Machine-learning estimates, not calculations

argutite (germania), C incorporated on the O sublattice next to F incorporated on the O sublattice (C_O–F_O)
functional: ML-estimated HSE06
remark: shallow levels aren't counted
(1+/0) CTL below the CBM: 1.91 eV

bixbyite scandia, Al incorporated on the Sc sublattice next to Cd incorporated on the Sc sublattice (Al_Sc–Cd_Sc)
functional: ML-predicted HSE06
remark: shallow levels aren't counted
(0/1−) CTL below the CBM: 4.57 eV

wurtzite ZnO in P63mc, Na on Zn's site next to interstitial N
functional: ML-estimated HSE06
remark: shallow levels aren't counted
(2+/1+) CTL below the CBM: 2.48 eV

2H-tungsten disulphide in P63/mmc, Re incorporated on the W sublattice next to a vanadium interstitial defect
functional: ML-predicted HSE06
remark: shallow levels aren't counted
(1+/0) CTL below the CBM: 0.57 eV

h-BN in P63/mmc, Cu on B's site next to O on N's site
functional: ML-estimated HSE06
remark: shallow levels aren't counted
(0/1−) CTL below the CBM: 3.72 eV

c-indium(III) oxide, B incorporated on the In sublattice next to P incorporated on the O sublattice (B_In–P_O)
functional: estimated HSE06
remark: shallow levels aren't counted
(1+/1−) CTL below the CBM: 0.21 eV

θ-Al2O3 in C2/m, Si on Al's site next to Sn on Al's site
functional: ML-HSE06
remark: shallow levels aren't counted
(0/2−) CTL below the CBM: 0.27 eV

baddeleyite-type hafnia, F interstitial defect next to a Ni interstitial defect (F_i–Ni_i)
functional: ML-HSE06
remark: shallow levels aren't counted
(1−/2−) CTL below the CBM: 0.14 eV